Estimated by a model fitted to DFT

Task: estimate the estimated r2SCAN+rVV10 result for NbC (100)/Nb (100).
Answer: separation work 5.05 J m⁻²

Task: estimate the estimated r2SCAN+rVV10 result for bcc W (110)/K2SO4 (001) (remark: this method failed a lab check: work of separation).
Answer: separation work 0.44 J m⁻²

Q: What does estimated r2SCAN+rVV10 give for V3S (110)/HgCdO2 (100) (remark: this method failed a lab check: work of separation)?
A: The separation work is 2.87 J m⁻².

Task: estimate the estimated r2SCAN+rVV10 result for CuGaO2 (01-12)/KYS2 (10-14).
Answer: separation work 0.69 J m⁻²

Task: estimate the estimated r2SCAN+rVV10 result for PtO2 (010)/cubic ZrO2 (110).
Answer: separation work 1.04 J m⁻²

Task: estimate the estimated r2SCAN+rVV10 result for Bi (0001)/tetragonal YSi2 (001).
Answer: separation work 0.69 J m⁻²

Q: What does estimated r2SCAN+rVV10 give for hexagonal La (0001)/WC (10-11)?
A: The separation work is 3.15 J m⁻².

Q: What does estimated r2SCAN+rVV10 give for TiSi-terminated Mn5Si3-structured Ti5Si3 (0001) covered by Ru (0001) (remark: this method has passed no lab check, and failed one on pairs that react)?
A: The ideal work of separation (W_sep) is 5.32 J m⁻².